Predictions of a model fitted to DFT for known or invented materials:

With ML-r2SCAN+SOC, we obtain for monoclinic LiInTeS (space group Cc, #9) a r2SCAN E_g w/ SOC of 1.96 eV.
Calculations on triclinic B16H12FNO2S (space group P-1, #2) with ML-r2SCAN+SOC yield a r2SCAN E_g w/ SOC of 3.67 eV.
With ML-r2SCAN+SOC, we obtain for monoclinic Sc8SbSi7O28 (space group Cm, #8) a r2SCAN E_g w/ SOC of 1.34 eV.
With ML-r2SCAN+SOC, we obtain for Cs2Y(IO3)5 (space group Aem2) a r2SCAN E_g w/ SOC of 3.49 eV.
With ML-r2SCAN+SOC, we obtain for Ag4IBr3 (space group P4/mmm) a r2SCAN E_g w/ SOC of 1.11 eV.
With ML-r2SCAN+SOC, we obtain for Cs2GeSeS2 (space group C2/m) a r2SCAN E_g w/ SOC of 2.47 eV.
Calculations on RbInAsTe (space group Cmcm) with ML-r2SCAN+SOC yield a r2SCAN E_g w/ SOC of 0.65 eV.
Calculations on triclinic La6RuBr10 (space group P-1, #2) with ML-r2SCAN+SOC yield a r2SCAN E_g w/ SOC of 0.31 eV.
Calculations on tetragonal MgTiNi2Bi2 (space group I-42d, #122) with ML-r2SCAN+SOC yield a r2SCAN E_g w/ SOC of 0.23 eV.
Calculations on triclinic titanium iodate (space group P-1, #2) with ML-r2SCAN+SOC yield a r2SCAN E_g w/ SOC of 2.81 eV.
With ML-r2SCAN+SOC, we obtain for orthorhombic Na3AsBr6 (space group Pnna, #52) a r2SCAN E_g w/ SOC of 3.21 eV.
Calculations on monoclinic Rb5K2Ag8V5O20 (space group C2, #5) with ML-r2SCAN+SOC yield a r2SCAN E_g w/ SOC of 1.92 eV.
Calculations on trigonal K2AuGeH6 (space group P-3m1, #164) with ML-r2SCAN+SOC yield a r2SCAN E_g w/ SOC of 1.60 eV.
With ML-r2SCAN+SOC, we obtain for triclinic C10H10N4O2S2 (space group P-1, #2) a r2SCAN E_g w/ SOC of 3.07 eV.
Calculations on tetragonal Tl4SnS3 (space group P4/ncc, #130) with ML-r2SCAN+SOC yield a r2SCAN E_g w/ SOC of 0.45 eV.
With ML-r2SCAN+SOC, we obtain for triclinic Sc3AlW2O12 (space group P-1, #2) a r2SCAN E_g w/ SOC of 3.30 eV.
Calculations on K3LuP2O8 (space group P21/m) with ML-r2SCAN+SOC yield a r2SCAN E_g w/ SOC of 5.76 eV.
Calculations on monoclinic CsNaYBr5 (space group C2/c, #15) with ML-r2SCAN+SOC yield a r2SCAN E_g w/ SOC of 4.51 eV.
With ML-r2SCAN+SOC, we obtain for tetragonal MgBi2S2Cl4 (space group I4/mmm, #139) a r2SCAN E_g w/ SOC of 1.34 eV.
Calculations on triclinic C26H16F8P2 (space group P-1, #2) with ML-r2SCAN+SOC yield a r2SCAN E_g w/ SOC of 3.41 eV.
With ML-r2SCAN+SOC, we obtain for rhombohedral ZnSnAsP (space group R3m, #160) a r2SCAN E_g w/ SOC of 0.14 eV.
Calculations on tetragonal Rb2CdGeTe4 (space group I-42m, #121) with ML-r2SCAN+SOC yield a r2SCAN E_g w/ SOC of 0.71 eV.
With ML-r2SCAN+SOC, we obtain for monoclinic Tl2TiGe6O15 (space group P21, #4) a r2SCAN E_g w/ SOC of 3.72 eV.
With ML-r2SCAN+SOC, we obtain for monoclinic PbCuPuS3 (space group P21/m, #11) a r2SCAN E_g w/ SOC of 0.32 eV.
Calculations on tetragonal Li2CdGeSe4 (space group I-4, #82) with ML-r2SCAN+SOC yield a r2SCAN E_g w/ SOC of 2.09 eV.
Calculations on SrSbS2F (space group P4/nmm) with ML-r2SCAN+SOC yield a r2SCAN E_g w/ SOC of 0.17 eV.
With ML-r2SCAN+SOC, we obtain for rhombohedral KTlO2 (space group R-3m, #166) a r2SCAN E_g w/ SOC of 1.30 eV.
With ML-r2SCAN+SOC, we obtain for cubic yttrium orthoniobate (space group F-43m, #216) a r2SCAN E_g w/ SOC of 4.72 eV.
With ML-r2SCAN+SOC, we obtain for monoclinic Rb2SrPuO4 (space group P2/m, #10) a r2SCAN E_g w/ SOC of 1.26 eV.
With ML-r2SCAN+SOC, we obtain for PrSc7O12 (space group I212121) (remark: 4f levels left out) a r2SCAN E_g w/ SOC of 4.34 eV.
Calculations on Rb2TlSb3Te4S2 (space group P21/c) with ML-r2SCAN+SOC yield a r2SCAN E_g w/ SOC of 0.83 eV.
With ML-r2SCAN+SOC, we obtain for rhombohedral NaLi9Y3In3S14 (space group R-3, #148) a r2SCAN E_g w/ SOC of 2.73 eV.